Surrogate-model predictions

We ran ML-predicted r²SCAN+rVV10 on niobium arsenide (103) (I4₁md) deposited on Cu₆Sn₅(001) (C2/c) and found that its W_sep is 1.7 J m⁻².

We ran ML-predicted r²SCAN+rVV10 on molybdenum dioxide (010) (P2₁/c) deposited on magnesium iodide (0001) (P3̄m1) (remark: this method failed a lab check: work of separation) and found that its W_sep is 0.2 J m⁻².

We ran ML-predicted r²SCAN+rVV10 on MnGa(001) (P4/mmm) deposited on AgScSe₂(101̄2) (P3̄m1) (remark: this method failed a lab check: work of separation) and found that its W_sep is 1.8 J m⁻².

We ran ML-predicted r²SCAN+rVV10 on Fm-3m Ag(110) on Pna21 MgGeN2(010) (remark: this method failed a lab check: work of separation) and found that its W_sep is 1.1 J m⁻².

When Pnma SrSnO3(010) on Fdd2 Au2O3(110) is calculated with ML-predicted r²SCAN+rVV10, the W_sep is 2.5 J m⁻².

When Al(111) on SiO2(001) (α-cristobalite structure) is calculated with ML-predicted r²SCAN+rVV10 (remark: this method failed a lab check: a work of adhesion's change between two substrates), the W_sep is 1.7 J m⁻².

We ran ML-predicted r²SCAN+rVV10 on copper(111) (Fm3̄m) deposited on cesium hexachlorostannate (111) (Fm3̄m) (remark: this method failed a lab check: work of separation) and found that its W_sep is 0.7 J m⁻².

We ran ML-predicted r²SCAN+rVV10 on argon(100) (Fm3̄m) deposited on cadmium diphosphide (010) (Pna2₁) and found that its W_sep is 0.2 J m⁻².

When cesium chloride (110) (Pm3̄m) deposited on SrNiF₆(101̄0) (R3̄m) is calculated with ML-predicted r²SCAN+rVV10, the W_sep is 0.4 J m⁻².

When cerium(001) in contact with Ta-ended Ta₂AlC(0001) (211 MAX type) is calculated with ML-predicted r²SCAN+rVV10 (remark: this method has passed no lab check, and failed one on pairs that react), the W_sep is 3.5 J m⁻².

When rhodium(111) (Fm3̄m) deposited on TaIr₃(100) (Pm3̄m) is calculated with ML-predicted r²SCAN+rVV10, the W_sep is 6 J m⁻².

When LiGa(100) (Fd3̄m) deposited on iridium oxide (110) (P4₂/mnm) is calculated with ML-predicted r²SCAN+rVV10, the W_sep is 3.2 J m⁻².

When TmAu(110) (Pm3̄m) deposited on BaAgP(101̄0) (P6₃/mmc) is calculated with ML-predicted r²SCAN+rVV10 (remark: this method failed a lab check: work of separation), the W_sep is 1.3 J m⁻².

We ran ML-predicted r²SCAN+rVV10 on TaNi₃(001) (Pmmn) deposited on Hf₃Ge₂(111) (P4/mbm) and found that its W_sep is 4.1 J m⁻².

When indium(101) in contact with B-ended zirconium diboride (0001) (aluminium diboride type) is calculated with ML-predicted r²SCAN+rVV10 (remark: this method has passed no lab check, and failed one on pairs that react), the W_sep is 2.4 J m⁻².

We ran ML-predicted r²SCAN+rVV10 on ruthenium dioxide (110) (P4₂/mnm) deposited on Ti₃B₄(001) (Immm) and found that its W_sep is 5.8 J m⁻².